Properties predicted by machine learning for known or invented materials (not first-principles results)

Ba$_{6}$K$_{12}$O$_{14}$ScSe$_{6}$ (001) surface (P4mm) by ML-RPBE → adsorption energy of H by RPBE -1.1 eV
Ga$_{5}$LaNi$_{2}$ (103) surface (Immm) by an ML model of the study of adsorption in HSE06 (starting from r2SCAN's structures) → adsorption energy of COOH by HSE06 -1.3 eV
Co$_{5}$FeGa$_{4}$ (110) surface (P4/mmm) by an ML model of the study of adsorption in HSE06+D4 (starting from r2SCAN's structures) → adsorption energy of CO by HSE06+D4 -2.2 eV
MgRu$_{5}$ (0001) surface (P312) by ML-RPBE → adsorption energy of CO by RPBE -1.0 eV
CPt$_{3}$Te (11-20) surface (R-3) by ML-RPBE → adsorption energy of N by RPBE 0.9 eV
Cr$_{3}$MnSi$_{5}$ (102) surface (Pnma) by an ML model of the study of adsorption in HSE06+D4 (starting from r2SCAN's structures) → adsorption energy of HCOO by HSE06+D4 -2.4 eV
RbCrN2 (Fd-3m), (111) surface by ML-RPBE → adsorption energy of C by RPBE 3.2 eV
As$_{7}$Nb$_{2}$Ni$_{8}$Sn$_{3}$ (116) surface (I4$_{1}$md) by an ML model of the study of adsorption in HSE06 (starting from r2SCAN's structures) → adsorption energy of H by HSE06 -0.5 eV
GaS$_{6}$Y$_{3}$ (0001) surface (P6$_{3}$/mcm) by an ML model of the study of adsorption in HSE06 (starting from r2SCAN's structures) → adsorption energy of OH by HSE06 0.7 eV
anti-ThCr2Si2-type BiHo$_{2}$O$_{2}$ (001) surface by an ML model of the study of adsorption in HSE06+D4 (starting from r2SCAN's structures) → adsorption energy of F by HSE06+D4 -2.3 eV
GaS$_{3}$Sc$_{4}$ (10-10) surface (P6$_{3}$/mmc) by an ML model of the study of adsorption in HSE06+D4 (starting from r2SCAN's structures) → adsorption energy of H by HSE06+D4 -0.7 eV
ZrPtMn (Imma), (112) surface by ML-RPBE → adsorption energy of Cl by RPBE -2.1 eV
CoIrSn4 (P4/mmm), (110) surface by ML-RPBE → adsorption energy of H by RPBE -0.3 eV
ordered ScMg$_{0.75}$Cd$_{0.25}$SbTe (110) surface (Pmm2) by ML-RPBE → adsorption energy of OH by RPBE -1.1 eV
At$_{3}$FrGe (0001) surface (R3m) by ML-BEEF-vdW, on RPBE's structures → adsorption energy of O by BEEF-vdW 1.5 eV
Al$_{5}$Ca$_{5}$Sb (20-23) surface (P-6m2) by an ML model of the study of adsorption in HSE06 (starting from r2SCAN+rVV10's structures) → adsorption energy of CO by HSE06 -1.1 eV
CoPt$_{2}$Zn (101) surface (P4/mmm) by ML-r²SCAN → adsorption energy of H by r2SCAN -0.5 eV
Hf6PtGa2 (P-62m), (11-20) surface by ML-r²SCAN → adsorption energy of H by r2SCAN -1.3 eV
Pd2SnTe (P-6m2), (0001) surface by ML-RPBE → adsorption energy of H by RPBE 0.1 eV
BaCuSb (201) surface (P2$_{1}$3) by ML-RPBE → adsorption energy of N by RPBE 0.9 eV
AgAl$_{3}$Sr$_{2}$ (100) surface (Cm) by ML-RPBE → adsorption energy of N by RPBE -1.0 eV
Nd3PaO7 (Cmcm), (011) surface by an ML model of the study of adsorption in HSE06+D4 (starting from r2SCAN's structures) → adsorption energy of OH by HSE06+D4 0.7 eV
Al$_{3}$PdSb$_{7}$ (100) surface (Pnma) by ML-RPBE → adsorption energy of H by RPBE 0.3 eV
B$_{4}$MnZr (111) surface (I4/mmm) by ML-RPBE → adsorption energy of O by RPBE -1.2 eV